Compound	Symmetry	Method	Basal-plane hole effective mass [m_e]
CsHgF3	P63/mmc	ML-r2SCAN	2.25
ordered ZnSe0.8S0.2	I-4m2	ML-r2SCAN+rVV10	0.65
KTlIn2Cl8	R-3	ML-r2SCAN+rVV10	6.2
Tl4Si5SnTe3	I4/mcm	ML-r2SCAN+rVV10	0.36
Na5AuSb2	R-3m	ML-r2SCAN+rVV10	0.70
In3PS3	P3m1	ML-r2SCAN+rVV10	1.26
AlCuSnO3	P4/mmm	ML-r2SCAN	0.87
KBaBO3	P63/mmc	ML-r2SCAN	1.34
K2GeBr6	P4/mnc	ML-r2SCAN+rVV10	1.64
Na2AgAsO4	I-42m	ML-r2SCAN	2.45
K3Ca2MgCl9	P-3m1	ML-r2SCAN+rVV10	3.11
K3NaCdCl6	R-3c	ML-r2SCAN+rVV10	7.3
K2CsPSe4	I-42m	ML-r2SCAN+rVV10	2.02
K3Mn2I2Cl5	I4/mmm	ML-r2SCAN+U+rVV10	3.5
Na2CoMn3O8	R-3m	ML-r2SCAN+U	4.2
RbPaBi2O6	R-3	ML-r2SCAN	1.83
ordered KIn0.5Ga0.5Se2	I-4	ML-r2SCAN+rVV10	1.17
C5H12As8O8	I-4	ML-r2SCAN+rVV10	5.7
GdLuV2O8	I-4m2	ML-r2SCAN	4.1
AgInSnTe4	I-4	ML-r2SCAN+rVV10	0.45
K5AgAs2	P63/mmc	ML-r2SCAN	3.9
Gd2H2IBr3	P3m1	ML-r2SCAN+rVV10	1.56
tetragonal Ho2Ge2O7	-	ML-r2SCAN	13.3
Cd2SiSnP4	P42/mnm	ML-r2SCAN	0.51
FeV3(NbO4)6	R3	ML-r2SCAN+U	7.2
C21H21ClO3Sn	R3	ML-r2SCAN+rVV10	16.5
Sr6VN5	P63/mcm	ML-r2SCAN	7.0
Cs2HfBrCl5	I4mm	ML-r2SCAN+rVV10	2.43
CsPa(AsO4)2	P-3	ML-r2SCAN	5.0
Zn2IBrF2	P4mm	ML-r2SCAN+rVV10	0.67
Ni5Cr3O12Br	P63	ML-r2SCAN+U	12.3
MgBr2Cl2	P42/mmc	ML-r2SCAN+rVV10	1.77